Properties predicted by machine learning for known or invented materials (not calculations).

According to ML-r2SCAN, CaTe (calcium telluride) in Pa-3 has an ε_elec from r2SCAN of 6.0.
At the ML-HSE06 level, Cs9K3Pu8Cd4O36 in P-1 shows an electronic dielectric constant of 3.9.
At the ML-r2SCAN and r2SCAN+rVV10 level, Fe2S3 (iron(III) sulfide) in I4_1md shows an electronic dielectric constant of 7.5.
At the ML-r2SCAN+rVV10 and PBEsol+U level, C11H12N4O7S in P1 shows an electronic dielectric constant of 3.2.
At the ML-HSE06 level, Ba7Mg2ZnIr8F52 in P2_1 shows an electronic dielectric constant of 2.6.
At the ML-HSE06 level, C16H14ClNO in P21 shows an electronic dielectric constant of 2.9.
At the ML-r2SCAN level, MgBeTe2 in I-42d shows an ε_elec from r2SCAN of 6.0.
According to ML-HSE06, CdS2O3·2H2O in P21/c has an electronic dielectric constant of 2.8.